Provenance: each value below was estimated by a machine-learned model emulating the named method, and none was calculated or measured. Some random noise has been added.

What does ML-estimated HSE06 give for the defect binding energy (pair and separate parts all uncharged, positive means bound) of the Al interstitial next to a single Na interstitial in Si (Fd-3m)? 0.9 eV.
For a system consisting of the nearest-neighbour configuration of substitutional P and the Fe_i defect in germanium, the ML-estimated HSE06 pair binding energy (energy of the isolated neutral defects minus that of the neutral pair) is 0.9 eV.
ML-estimated HSE06 | one Pt atom in place of a host Ga atom as a nearest neighbour of the Se-on-P substitution in zinc-blende GaP | binding energy (neutral pair relative to its separate neutral parts, positive if bound) | 0.34 eV
The ML-estimated r2SCAN value of the segregation energy (negative when the best interface site is more stable than a site inside the semiconductor) for interstitial H at an interface site in the Ir/Si(111) stack (remark: an idealized interface) is -1.3 eV.
Based on ML-estimated HSE06, the association energy (energy released on pairing, with all species neutral) for SrTiO3 (I4/mcm) containing the C-on-Sr substitution and Bi occupying one O site as nearest neighbours is estimated at 5.5 eV.
